ML estimates for materials that may not exist (not simulated directly):

At the ML-r2SCAN meta-GGA level, Fe9Sn (#123) shows a single-crystal elastic constant C12 of 120 GPa.